These calculated values have been blurred a little, so none is exact

crystal, system, theory, result
wurtzite GaN, 1NN complex of the P-on-N substitution with one O atom in place of a host N atom, approximate HSE06, binding energy (positive if they attract) (between neutral defects) -0.2 eV
polar orthorhombic HfO2, Ta in place of one Hf atom beside Al at a Hf site, approximate HSE06, (+2/+1) level measured from the valence band maximum -0.18 eV
silicon, "complex of P on the Si site and an extra, interstitial H atom", approximate HSE06, neutral-state association energy 1.29 eV